ML-r2SCAN meta-GGA gives Ca3Hf6Mg2Ti9P5 [Cmcm] a formation energy of -0.65 eV per atom.